Calculated results with some random noise added

approximate hybrid DFT (HSE06) predicts that C on Al's site next to Y on Al's site in alpha-Al2O3 (space group R-3c) has a binding energy (positive if they attract) (between neutral defects) of 0.06 eV. approximate hybrid DFT (HSE06) predicts that the Sr-vacancy pair (SrHf–VO) in monoclinic hafnium dioxide has a binding energy (positive if they attract) (Sr_Hf(-2) + v_O(+2) → Sr_Hf–v_O(0)) of 2.3 eV. approximate DFT (r2SCAN) gives He diffusing interstitially in ZrO2 (zirconium oxide) (space group #14) (monoclinic, charge state 0) a migration barrier (within the (1 0 0) plane) of 1.39 eV. approximate hybrid DFT (HSE06) gives Ge migration by the vacancy mechanism in Y2O3 (space group Ia-3) (bixbyite, on Y's site, paired with a vacancy of Y, charge -2) a migration barrier (in all three dimensions) of 2.6 eV.